Every entry in this file is a machine-learned estimate of what the listed functional would return, not a calculated or measured result. Some random noise has been added.

Our ML-HSE06 estimate of the pair binding energy for the O vacancy paired with an extra Co atom between lattice sites at nearest-neighbour distance in bixbyite Sc2O3 (remark: all defects neutral) is 2.4 eV.
When a defect pair in diamond with the Ru_i defect next to the Ag-on-C substitution is treated with ML-HSE06, the pair binding energy (energy of the isolated neutral defects minus that of the neutral pair) is 5.1 eV.
Checked the ML-HSE06 defect-pair binding energy for the nearest-neighbour pair of one Co atom in an interstitial position and one Cu atom in an interstitial position in polar orthorhombic HfO2 (remark: all defects neutral) and got 0.55 eV.
The ML-HSE06 value of the neutral binding energy (referenced to the two isolated neutral defects, positive if pairing is favoured) for Sb on the S sublattice with one Au atom in an interstitial position as its nearest neighbour in zinc-blende ZnS is 1.5 eV.
If ML-HSE06 is used for interstitial O adjacent to an extra Ni atom between lattice sites in AlAs (F-43m), the resulting neutral-pair binding energy (positive when the pair is more stable than its separate neutral parts) is 1.7 eV.
The ML-HSE06 data give the pairwise binding energy for WSe2 (P63/mmc) containing the Ni interstitial and a single Zn interstitial as nearest neighbours (remark: all defects neutral) as 0.85 eV.
Based on ML-HSE06, the pair dissociation energy (energy needed to split the neutral pair into isolated neutral defects) for a complex of the N-on-O substitution and a single Co atom replacing Sc at nearest-neighbour separation in Sc2O3 is estimated at 0.5 eV.
The predicted pairwise binding energy for a single Ti vacancy and F substituting for O on neighbouring sites in SrTiO3 (I4/mcm) (remark: all defects neutral), using ML-HSE06, is 4.0 eV.
